P63mc ZnO(11-20) on P-4m2 InGaAs2(100) [zincblende (110)]; ML-r2SCAN+rVV10 with HSE06 band edges; Ev(film) - Ev(substrate) -2.03 eV
Fm-3m CaS (100) on a F-43m CuBr (110) substrate; ML-r2SCAN+rVV10 with HSE06 band edges; Ev(film) - Ev(substrate) -0.78 eV
P-3m1 HfS2 (0001) on a Fm-3m RbI (110) substrate; ML-r2SCAN+rVV10 with HSE06 band edges; Ev(film) - Ev(substrate) -0.66 eV
Fm-3m LiF (100) on a Cc BiScO3 (010) substrate; ML-r2SCAN+rVV10 with HSE06 band edges; Ev(film) - Ev(substrate) -3.05 eV
P4/nmm SrTiN2 (001) on a Fm-3m Na2Se (110) substrate; ML-r2SCAN+rVV10 with HSE06 band edges; Ev(film) - Ev(substrate) 1.20 eV
Pnma MoO3(100) on P-6m2 GaSe(0001); ML-r2SCAN+rVV10 with HSE06 band edges; Ev(film) - Ev(substrate) -2.87 eV
I4_1/a CaZnF4 (001) on a Pnma SrCO3 (001) substrate, coincidence cell 2; ML-r2SCAN+rVV10 with HSE06 band edges; Ev(film) - Ev(substrate) -2.89 eV
I4_1/amd YPO4 (110) on a Cmce Ba2PdF6 (100) substrate; ML-r2SCAN+rVV10 with HSE06 band edges; Ev(film) - Ev(substrate) -0.16 eV
I4mm Pb2ZrTiO6 (100) [perovskite (110)] on a Fd-3m Si (100) substrate, coincidence cell 2; ML-r2SCAN+rVV10 with HSE06 band edges; Ev(film) - Ev(substrate) -2.31 eV
Pnnm Bi2O2S (021) on an I4/mcm KN3 (001) substrate; ML-r2SCAN+rVV10 with HSE06 band edges; Ev(film) - Ev(substrate) 1.07 eV
P-4m2 InGaAs2(100) [zincblende (110)] on P-4m2 Ga2AsP(100) [zincblende (110)]; ML-r2SCAN+rVV10 with HSE06 band edges; Ev(film) - Ev(substrate) 0.24 eV
P63/mmc WSe2(0001) on P63/mmc Na3P(0001); ML-r2SCAN+rVV10 with HSE06 band edges; Ev(film) - Ev(substrate) -0.74 eV
Fm-3m LiF (100) on a P4_32_12 SiO2 (101) substrate; ML-r2SCAN+rVV10 with HSE06 band edges; Ev(film) - Ev(substrate) -1.25 eV
I4/mmm Na3PaF8 (110) on a P3_221 SiO2 (10-10) substrate, coincidence cell 2; ML-r2SCAN+rVV10 with HSE06 band edges; Ev(film) - Ev(substrate) -1.31 eV
I-42d ZnSnAs2 (101) on a Pca2_1 Bi2MoO6 (100) substrate; ML-r2SCAN+rVV10 with HSE06 band edges; Ev(film) - Ev(substrate) 2.70 eV
Pnma SrTa2O6 (100) on a F-43m InP (110) substrate; ML-r2SCAN+rVV10 with HSE06 band edges; Ev(film) - Ev(substrate) -3.88 eV
P-4m2 AlGaAs2(100) [zincblende (110)] on P21/m Bi2In4S9(001); ML-r2SCAN+rVV10 with HSE06 band edges; Ev(film) - Ev(substrate) 1.17 eV
I4/mcm KN3 (112) on a Pm-3m Ca3PN (100) substrate; ML-r2SCAN+rVV10 with HSE06 band edges; Ev(film) - Ev(substrate) -3.60 eV
R-3m NaLuS2 (10-14) on an Immm Li2PdO2 (011) substrate; ML-r2SCAN+rVV10 with HSE06 band edges; Ev(film) - Ev(substrate) 0.51 eV
Cmcm La3TaO7 (110) on a P4/nmm LaOBr (001) substrate; ML-r2SCAN+rVV10 with HSE06 band edges; Ev(film) - Ev(substrate) 1.60 eV
Pnnm RuAs2 (010) on a Fm-3m K2Pt (110) substrate, coincidence cell 2; ML-r2SCAN+rVV10 with HSE06 band edges; Ev(film) - Ev(substrate) 0.53 eV
Cmc2_1 Rb2S3 (100) on a P4_2/mcm AgTaF6 (001) substrate; ML-r2SCAN+rVV10 with HSE06 band edges; Ev(film) - Ev(substrate) 2.94 eV
Pna2_1 MgGeN2 (010) on a Pm-3m BaSnO3 (100) substrate; ML-r2SCAN+rVV10 with HSE06 band edges; Ev(film) - Ev(substrate) 1.21 eV
P6_3mc BeO (11-20) on a P6_3/mmc YSF (10-10) substrate, coincidence cell 2; ML-r2SCAN+rVV10 with HSE06 band edges; Ev(film) - Ev(substrate) -1.76 eV
P63/mmc BN(0001) on Fm-3m BaO(100); ML-r2SCAN+rVV10 with HSE06 band edges; Ev(film) - Ev(substrate) -2.60 eV
R-3m SnSb2Te4 (0001) on a Fmmm Rb2P3 (011) substrate; ML-r2SCAN+rVV10 with HSE06 band edges; Ev(film) - Ev(substrate) -0.30 eV
I-42d CuAlS2(110) on P63mc CdS(11-20); ML-r2SCAN+rVV10 with HSE06 band edges; Ev(film) - Ev(substrate) 0.76 eV
Fm-3m Xe(110) on Pnma LaYO3(100); ML-r2SCAN+rVV10 with HSE06 band edges; Ev(film) - Ev(substrate) -2.20 eV
Fm-3m BaF2 (111) on a F-43m BN (110) substrate; ML-r2SCAN+rVV10 with HSE06 band edges; Ev(film) - Ev(substrate) -3.35 eV
I41/a BaMoO4(001) on P63mc AlN(10-10); ML-r2SCAN+rVV10 with HSE06 band edges; Ev(film) - Ev(substrate) -2.29 eV
P6_3mc MgTe (10-10) on a P4mm BaTiO3 (100) substrate, coincidence cell 2; ML-r2SCAN+rVV10 with HSE06 band edges; Ev(film) - Ev(substrate) 2.70 eV
Fm-3m CaSe (100) on a P6_3mc BeO (11-20) substrate; ML-r2SCAN+rVV10 with HSE06 band edges; Ev(film) - Ev(substrate) 3.54 eV